At the ML-HSE06 with spin–orbit coupling level, the Hg0.3125Zn0.6875S0.625Se0.375/In0.75Al0.25As0.8125P0.1875 heterojunction, (001) orientation, at the in-plane lattice constant of GaAs (remark: this method failed a lab check) shows a CBM of In0.75Al0.25As0.8125P0.1875 relative to Hg0.3125Zn0.6875S0.625Se0.375 of 0.28 eV.
At the ML-HSE06 with spin–orbit coupling level, Si0.71875Ge0.21875Sn0.0625/AlAs0.5P0.5 on GaP(001) (remark: this method failed a lab check) shows a CBM of AlAs0.5P0.5 relative to Si0.71875Ge0.21875Sn0.0625 of -0.04 eV.